C₂₂H₃₆MnCl₆O₁₂ (No. 2) was studied in ML-r²SCAN+rVV10 shifted to the HSE06 gap, where its zero-frequency electronic birefringence Δn(0) equals 0.17.
Within ML-r²SCAN shifted to the HSE06 gap, BaMg₂P₂O₈ (No. 164) is found to have a zero-frequency electronic birefringence Δn(0) of 0.007.